A fitted model's guesses

HgMgS (Hg content 31.25%)–InAlP (In content 12.5%) heterointerface, pseudomorphic on GaAs(001) by ML-HSE06+SOC => predicted second layer's gap 2.0 eV
In0.3125Ga0.6875As0.75Sb0.25–HgZnSe (Hg content 25%) heterointerface, pseudomorphic on InP(001) by ML-HSE06+SOC => predicted second layer's gap 1.3 eV
GaAsSb (Sb content 93.75%)–ZnS0.75Se0.0625Te0.1875 heterointerface, pseudomorphic on GaAs(001) by ML-HSE06+SOC => predicted second layer's gap 2.3 eV
In0.375Ga0.625As0.125Sb0.875–AlAs heterointerface, pseudomorphic on In0.3Ga0.7As(001) by ML-HSE06+SOC => predicted second layer's gap 1.8 eV